Output of a DFT surrogate for materials that may not exist (not first-principles results)

We ran ML-r2SCAN with HSE06 band edges on As vacancy in RbKSn2As2 [P3m1] (remark: further charges may be stable) and found that its E(+/0) - E_VBM is 0.23 eV. When a (110)-oriented surface of C8H10Br3Cu2NO2 [P-1, triclinic] is calculated with ML-r2SCAN+rVV10, the ionisation energy is 5.08 eV. When Al9 Ca1 Hf6 Y4 [I4/m, tetragonal] is calculated with ML-r²SCAN, the free-carrier plasma frequency is 2.15 eV. We ran ML-HSE06 on a (100)-oriented surface of Au2 Ba1 Ge1 S4 [Pban, orthorhombic] (from the bulk band edges) and found that its ionisation energy is 5.75 eV. When ZrCo2 on Ge(001) is calculated with ML-r²SCAN, the interface energy is 0.48 J/m^2. When lithium permanganate (LiMnO4) [P21/c, monoclinic] is calculated with ML-r²SCAN, the isotropic average of the lattice thermal conductivity tensor at 300 K without isotopic disorder (phonon Boltzmann equation, r2SCAN meta-GGA) is 1.24 W/mK. When melt-quenched amorphous SiAlZrON (28.5 at.% Si, 7.8 at.% Al, 2.7 at.% Zr, 34.1 at.% O and 26.8 at.% N) is calculated with ML-r²SCAN (remark: a learned potential made the glass), the dielectric constant κ (static) is 7.7. We ran ML-r²SCAN on the crystalline Zr3TcC4/a-Al2O3 interface (remark: a learned potential made the glass) and found that its ideal work of separation with unrelaxed surfaces is 1.48 J/m^2. We ran ML-r²SCAN on RuGa in contact with InGaP2(110) and found that its interface energy is 0.58 J/m^2. We ran ML-r2SCAN with HSE06's shift on melt-quenched amorphous tantalum lutetium titanium oxide (Lu/(Ta+Lu+Ti) = 0.27, Ti/(Ta+Lu+Ti) = 0.1) (remark: a learned potential made the glass; this method failed a lab check) and found that its predicted E_Tauc is 4.57 eV. We ran ML-DD-RSH-CAM on iridium substituting for arsenic in As1 S3 Sc1 [Pnma, orthorhombic] (remark: further charges may be stable) and found that its E(+/0) - E_VBM is 0.46 eV. When amorphous Ti58Zn24Al11Cu7 oxide is calculated with ML-r2SCAN+rVV10 (remark: a learned potential made the glass), the energy of formation ΔEf is -2.89 eV/atom. We ran ML-r²SCAN on Ge2 Hg1 Na2 O6 [R-3, rhombohedral] and found that its hole effective mass mh* is 3.8 m_e. We ran ML-r2SCAN+rVV10 on LaZn3In [P4122] and found that its free-carrier plasma frequency is 4.01 eV. When Ti3Ir on amorphous HfSiO4 is calculated with ML-r²SCAN (remark: a learned potential made the glass), the ideal work of separation with unrelaxed surfaces is 2.82 J/m^2. When a (100)-oriented surface of O1 Te1 [P2, monoclinic] is calculated with ML-r2SCAN+rVV10, the surface energy σ is 0.23 J/m^2.